Q: What does ML-DFT-r2SCAN give for Na and Sb on each other's sites in Si5NaSb3 (P63/mcm) (charge: 0)?
A: The energy to exchange two nearby atoms is 1.29 eV.